Estimates, from a fitted model

Columns: ML-estimated Debye temperature θ_D [K]; ML-estimated heat conductivity [W/m·K]; ML-estimated tensile modulus [GPa]
O7 Tb2 Zr2: 521 2.0 231
Ca1 Cl1 H4 O5 P1: 399 1.3 50
Ag1 Ca1 Se3 Y1: 234 1.1 68
Ba1 Ge1 Ni2: 217 16 65
Ge$_{0.88}$Sb$_{0.12}$: 295 4.7 92
Cs1 Fe2 O2: 252 2.4 62
La1 P2 Pt2: 275 14 162
Co4 Sb12 Sc1: 305 3.7 143
MgCoP$_{1.8}$I$_{0.2}$O$_{7}$: 533 3.1 127
LuNi4Pd: 343 38 193
P1 Pd1 Sc1: 393 5.4 184
Sn$_{0.29}$In$_{0.71}$Te: 165 0.62 42.1
Gd$_{0.92}$La$_{0.08}$Sb: 229 2.2 87
Co5 Ru1: 437 56 242
P0.88Ta0.12: 372 6.6 113
As2 Er2 O10 Si1: 473 4.4 169
MgAs1.1875Bi0.0625Sb: 229 1.9 47.4
Ho$_{0.7}$Dy$_{0.3}$Li$_{2}$Rh$_{9}$: 333 27 196
K4.97Eu1.03GaAs4: 186 1.0 28.1
Sr$_{8}$Ga$_{26.48}$Si$_{19.52}$ (#223): 324 11 85
Ba3 P2 S7 (#173): 228 1.2 42.9
YInNi: 262 13 93
LaGdPO$_{0.94}$F$_{0.06}$: 288 8 121
Yb$_{0.94}$Fe$_{1.6}$Os$_{2.4}$Sb$_{12.07}$: 269 1.5 139
Sb$_{2}$S$_{2.94}$Te$_{0.06}$: 210 1.0 37.7
Ir2 Te1 Ti4: 305 3.2 184
Hg4 Te1: 96.5 4.0 29.6
CuIn5Se7: 195 2.4 44.7
Al$_{0.25}$Sc$_{0.75}$FeB$_{4}$ (#55): 906 19 392
Cs$_{0.9}$K$_{0.1}$Fe$_{2}$As$_{2}$: 243 2.4 60
Ce1 Hg1 Rh1: 167 9 74
Gd1 Ni13: 409 46 203